Neural-network predictions for real and hypothetical materials (not simulated directly)

formula	space group	functional	remark	estimated band gap [eV]
Ti$_{2}$Pt$_{2}$SnSb (titanium platinum tin antimonide)	I-42d	ML-hybrid DFT (HSE06)	-	0.51
Ho2MgGeO6	I-4	ML-GW (G0W0 from r2SCAN)	4f levels left out	6.54
Y$_{3}$ScGa$_{28}$N$_{32}$ (yttrium scandium gallium nitride)	P1	ML-G0W0 with spin-orbit coupling	-	3.11
Al4P2Cl3Br3	I-4	ML-PBE0	-	4.74